Q: What does ML-r2SCAN give for Zr₆Be₇Al₁₆ [Fm3̄m, No. 225]?
A: The estimated Eg is 0.00 eV.

Q: What does ML-r2SCAN give for AgB₃Mo₆Pb₉O₃₂ [C2, No. 5] (remark: without LO-TO splitting)?
A: The top zone-centre optical mode is 1183 cm-1.